Surrogate-model predictions for possibly hypothetical materials

With ML-r2SCAN+U, we obtain for Ag2Zn2Fe(PO4)3 (space group C2) a shear modulus of 32 GPa.
Calculations on a solid solution of rhenium in aluminum at a temperature of 800 K with ML-r2SCAN yield a free energy of segregation to grain boundaries of -0.3 eV.